These calculated values have been blurred a little, so none is exact

approximate HSE06 run on HfZrO4 (space group Pc), nearest-neighbour pair of the Sr_Hf substitutional defect and a single Sr atom replacing Hf, an ordered alloy (remark: Sr_Hf–Sr_Hf(-4) can rearrange into a lower defect) finished: (-2/-4) level measured from the valence band maximum = 1.76 eV